Neither calculated nor measured, every value below is a machine-learned model's estimate of what the named method would find. Some random noise has been added.

The ML-estimated r2SCAN prediction for the interfacial segregation energy of Au at an interstitial site at an interface site in the amorphous Zr0.7La0.3O1.85/silicon(100) stack (remark: an idealized interface; a learned potential made the glass) is -0.86 eV.
In ML-estimated HSE06, the complex binding energy (neutral defects, positive if bound) associated with B-site Mn next to N-site O in c-boron nitride is 1.1 eV.
In the ML-estimated r2SCAN description of titanium nitride (001) on ε-TaN-type tantalum nitride (10-11) with Cl at 7.2 atoms per nm² between them (remark: not checked against measurements), the film-substrate work of separation (including relaxation, with the impurity remaining on the surface where it is more stable) is about 0.6 J m⁻².
In this work, the best-site segregation energy (interface minus semiconductor interior) for interstitial H at an interface site in the nickel disilicide (fluorite type)/SiGe(100) stack (remark: an idealized interface) at the ML-estimated r2SCAN level is -1.3 eV.
Question: For a tin dopant on a molybdenum site neighboring a cobalt dopant on a molybdenum site (Sn(Mo)–Co(Mo)) in 2H-molybdenum disulfide (No. 194), what is the association energy (neutral pair from neutral constituents, positive = bound) in ML-estimated HSE06? Answer: 0.8 eV.
Note that the ML-estimated r2SCAN relaxed work of separation (impurity left on the energetically preferred surface) for the gold(001)/palladium silicide (0001) boundary decorated with 3.7e14 Cr atoms per square centimetre (remark: not checked against measurements) is 2.0 J m⁻².
Applied to the amorphous Hf0.7Ga0.3O1.85/SiGe3(001) interface with the B-on-Si substitution (remark: an idealized interface; a learned potential made the glass), ML-estimated r2SCAN gives the bulk-to-interface transfer energy (dopant energy at the best interface site minus that in the semiconductor) as -0.1 eV.
